Machine-learning estimates, not calculations

{"formula": "SnO2 (110) with a Nb5Se4 (100) overlayer", "xc": "surrogate r²SCAN+rVV10", "remark": "this method failed a lab check: work of separation", "ideal work of separation (W_sep) [J/m^2]": 0.53}
{"formula": "Fm-3m InTe(100) on Fm-3m SrS(100)", "xc": "surrogate r²SCAN+rVV10", "remark": "this method failed a lab check: work of separation", "ideal work of separation (W_sep) [J/m^2]": 0.66}